Estimates, from a fitted model

Columns: ML-estimated formation enthalpy [eV/atom]; ML-estimated highest Raman-active frequency [meV]; ML-estimated Debye temperature [K]; ML-estimated shear modulus [gigapascals]; ML-estimated volume modulus [GPa]
InTi | -0.24, 29.5, 343, 59, 100
Bi4Cs3K3O9 | -1.50, 75.3, 172, 13.1, 26
F6PdSr | -2.49, 75.1, 273, 20.3, 43
Cu3Er2H11O19P3 | -1.86, 364, 422, 30.9, 62
Eu2S3Se8Sn2Ti2 | -1.18, 40.6, 208, 21.5, 48
C5Li4S10 | -0.41, 160, 269, 10.0, 18
CoS1.8236Te0.0564 | -0.52, 51.5, 434, 57, 90
ErCd3 | -0.32, 18.6, 211, 28.5, 66
P42/m CrCu4O5 | -1.17, 82.9, 380, 40.4, 140
I-42d VNO | -1.53, 119, 504, 49.6, 100
Hf2BeTe4W2S19 | -0.59, 72.7, 200, 15.9, 25
Cl6Cs2KLa | -2.47, 32.2, 160, 7.9, 16
Gd2Mn2O7 | -2.88, 84.8, 526, 100, 200
In17Yb2 | -0.23, 17.8, 139, 12.5, 45
AuIr2 | 0.22, 24.5, 286, 102, 280
Ag2KS2 | -0.57, 33.6, 200, 14.8, 40